Machine-learning estimates, not calculations

Formula & Method & Remark & Work of separation [J m-2] \\
\hline
P63/mmc C(0001) on Pm-3m TmIn3(111) & ML-predicted r2SCAN+rVV10 & - & 0.46 \\
Fm-3m Ca(110) on Fm-3m ThN(111) & ML-predicted r2SCAN+rVV10 & - & 1.84 \\
CrB(010)/MgSe(100) & ML-predicted r2SCAN+rVV10 & this method failed a lab check: work of separation & 1.55 \\
P6/mmm ThIr5(11-21) on C2/m MgV2O6(001) & ML-predicted r2SCAN+rVV10 & this method failed a lab check: work of separation & 1.73 \\
PaN(100)/ZnSiAs$_{2}$(100) & ML-predicted r2SCAN+rVV10 & this method failed a lab check: work of separation & 1.23 \\
CaSO$_{4}$(100)/ZnAl$_{2}$S$_{4}$(111) & ML-predicted r2SCAN+rVV10 & - & 0.71 \\
Fm-3m Rb2TeCl6(111)/R-3 BaSnF6(11-20) interface & ML-predicted r2SCAN+rVV10 & - & 0.33 \\
Fm-3m Cu(100) on I4/mmm Pt2Si(100) & ML-predicted r2SCAN+rVV10 & - & 3.13 \\